Surrogate-model predictions

Formula & Theory & Remark & Work of separation [J/m2] \\
\hline
P63/mmc PdTe(0001) on Pm-3m TbMg(110) & surrogate r2SCAN+rVV10 & - & 2.74 \\
Cd (0001) [P6$_{3}$/mmc] deposited on CoSi$_{2}$ (111) [Fm-3m] & surrogate r2SCAN+rVV10 & - & 1.51 \\
PdCoO$_{2}$ (0001) [R-3m] deposited on Ta$_{2}$Ni (110) [I4/mcm] & surrogate r2SCAN+rVV10 & - & 6.27 \\
CuAl (11-2) [C2/m] deposited on KBiS$_{2}$ (10-14) [R-3m] & surrogate r2SCAN+rVV10 & this method failed a lab check: work of separation & 1.01 \\